Surrogate-model predictions for real and hypothetical materials (not calculations).

1. tetragonal BiGdO₂I₂ in P4mm, No. 99: ML-r2SCAN+rVV10 (remark: without LO-TO splitting) highest optical phonon frequency at Γ 467 cm^-1